Formula, Space group, Case, Theory, Remark, Result
ScGaAl2, "P4/mmm, #123", -, ML-r2SCAN, -, shear modulus 71 GPa
CaNi(SeO4)2 (10-14), "R-3, #148", from the bulk band edges, ML-r2SCAN+U, -, valence band maximum below the vacuum level 8.1 eV
La2GaCoF10, C2/c, (010) surface, ML-r2SCAN, -, surface energy σ 0.5 J/m^2
GaN(10−10) with a Tl(0001) overlayer, -, -, ML-r2SCAN+rVV10 with HSE06 band edges, -, Φ_Bn 1.3 eV
Cs11La13N2Se18O5, "Pm, #6", -, ML-HSE06, -, predicted energy gap 2.2 eV
"amorphous Si–Ti–O–N (24.1 at.% Si, 9.9 at.% Ti, 62 at.% O and 4 at.% N)", -, -, ML-r2SCAN, a learned potential made the glass, formation energy per atom (ΔE_f) -2.8 eV/atom
SrPtO3, R-3, -, ML-r2SCAN, without LO-TO splitting, highest optical phonon frequency at Γ 626 1/cm
Ag3O2(AsF6), "C2/m, #12", -, ML-r2SCAN+U+rVV10, -, formation energy per atom -1.5 eV/atom
"amorphous Si–Nb–Al–O (14.9 at.% Si, 9.6 at.% Nb, 8.6 at.% Al and 66.8 at.% O)", -, -, ML-r2SCAN+rVV10, a learned potential made the glass, formation energy per atom (E_form) -3.0 eV/atom
β-Al0.5In0.25Ga1.25O3/β-(AlxGa1−x)2O3 (x = 0.625) heterojunction grown on β-Ga2O3(−201), -, -, an ML model of a dielectric-dependent hybrid+SOC, this method failed a lab check, valence band offset E_v(β-Al0.5In0.25Ga1.25O3) − E_v(β-Al1.25Ga0.75O3) 0.4 eV
Ba0.5Sr0.5Hf0.25Ge0.75O3/BiAlxSc1−xO3 (x = 0.25) heterojunction grown on SrTiO3(001), -, -, an ML model of a dielectric-dependent hybrid+SOC, this method failed a lab check, valence band offset E_v(Ba0.5Sr0.5Hf0.25Ge0.75O3) − E_v(BiAl0.25Sc0.75O3) -1.2 eV
Cs8ZnCd3Si4, Cmcm, -, ML-r2SCAN, -, hole effective mass 1.9 m0
I-42d AgGaS2(103) on F-43m CdSe(110), -, -, ML-r2SCAN+rVV10 with HSE06 band edges, -, valence band offset E_v(AgGaS2) − E_v(CdSe) -0.1 eV
ordered Nb1.5Ta0.5Se3, "P6322, #182", -, ML-r2SCAN, -, plasma frequency ω_p 0.6 eV
Li2MoO4, R-3, -, ML-HSE06, -, predicted energy gap 6.0 eV
TlTb(BO3)2, R32, -, ML-r2SCAN, -, shear modulus 44 GPa